Machine-learning estimates, not calculations

According to estimated r²SCAN+rVV10, I4/mcm Ta2Si(101) on I41md TaAs(001) has a work of separation W_sep of 4.8 J/m^2.